Compound; Symmetry; Method; Predicted bandgap [eV]
Zn6Mn5Ge2SiS14; P1; ML-r2SCAN; 1.07